| Crystal | Symmetry | Case | Functional | Result |
|---|---|---|---|---|
| Pt$_{2}$Co$_{6}$Al$_{6}$TiLi | Fm-3m, no. 225 | (110) facet | ML-r²SCAN | fluorine adsorption energy calculated with the r²SCAN functional -1.79 eV |
| CoBaO$_{3}$ | C2/m, no. 12 | (11-1) facet | ML-r²SCAN | sulfur adsorption energy calculated with the r²SCAN functional 0.06 eV |
| Al$_{2}$GeS | I-42d, no. 122 | (110) facet | an ML model of the study of adsorption in HSE06 (starting from r2SCAN's structures) | HSE06 ΔE$_{ads}$(C) 3.50 eV |
| WCo$_{4}$ | P-1, no. 2 | (001) facet | ML-RPBE | RPBE ΔE$_{ads}$(*H) -0.53 eV |